ML-r2SCAN gives monoclinic Co2 Pd8 Sn1 in C2/m, #12 a Drude plasma energy ħΩ_p of 4.09 eV.

an ML model of the study of a defect (r2SCAN, against HSE06's band edges) predicts that interstitial Au in ZnSnO3 in R3c (remark: further charges may be stable) has a ΔE_f of the defect at midgap under optimal growth conditions for its formation of 3.48 eV.

ML-r2SCAN predicts that orthorhombic Ce2 Se5 Zr1 in Pnma, #62 (temperature: 300) has a mean κ_lat at 300 K with no phonon–isotope scattering (r2SCAN phonon BTE) of 1.39 W m⁻¹ K⁻¹.

ML-r2SCAN predicts that NaScO2 in C2/c has a high-frequency dielectric constant ε_∞ of 3.63.

ML-r2SCAN with HSE06 band edges gives Cl_O in tetragonal Ca1 O8 V2 Zr1 in I-4m2, #119 (remark: further charges may be stable) a (+/0) level relative to the valence band maximum of 3.06 eV.

ML-r2SCAN+rVV10 predicts that monoclinic Ce2 P6 Sr3 Zr1 in C2/m, #12 has a heat of formation of -1.49 eV/atom.

ML-r2SCAN+rVV10 with HSE06 band edges predicts that a Td-WTe2(001) contact on α-Mg3Sb2(10-11) (remark: this method failed a lab check) has an electron Schottky barrier of 0.79 eV.

ML-HSEsol gives Mg3Al12Sn3SO23 in P21/c a heat of formation of -2.82 eV/atom.

ML-r2SCAN+U gives tetragonal Ag6 Ca2 O32 V12 Yb1 in I-4, #82 a heat of formation of -2.25 eV/atom.

ML-r2SCAN with HSE06's shift gives amorphous Hf80Ti20 oxide (remark: a learned potential made the glass; this method failed a lab check) an estimated band gap energy by the Tauc method of 4.32 eV.

ML-r2SCAN on a learned potential's paths predicts that O vacancy diffusion in cubic Hf2 O7 Sc2 in Fd-3m, #227 (ion charge: -2, path: the easiest) has a migration barrier of 0.56 eV.

ML-HSE06 predicts that hexagonal B1 Mn1 Nd3 Se7 in P63, #173 has a high-frequency dielectric constant ε_∞ of 7.51.

ML-r2SCAN+rVV10 with HSE06 band edges predicts that a tetragonal CrO2(100) contact on spinel MgSc2S4(100) (remark: this method failed a lab check) has an electron Schottky barrier of 1.81 eV.

ML-r2SCAN+rVV10 predicts that P63/mmc Mg(10-10) on Fm-3m ThP(100) (remark: this method failed a lab check) has a work of separation of 1.17 J/m2.

ML-r2SCAN gives orthorhombic Ba5 Si2 Te2 in Cmce, #64 a shear modulus of elasticity of 16.7 GPa.

ML-r2SCAN predicts that triclinic ordered Hf0.875Ti0.125O2(11-4) in P-1, #2 has an E_surf of 1.32 J/m2.